Output of a DFT surrogate for real and hypothetical materials (not calculations).

Sc [I4/mmm], dilute Ga impurity by ML-r²SCAN -> heat of solution from its element -1.25 eV
Ta [Pm-3n], dilute Cu solute by ML-r²SCAN -> heat of solution from its element 0.38 eV